Re(0001) bonded to SiC(110) (zinc blende type) by ML-r²SCAN+rVV10 (remark: this method failed a lab check) -> work of separation 3.95 J/m2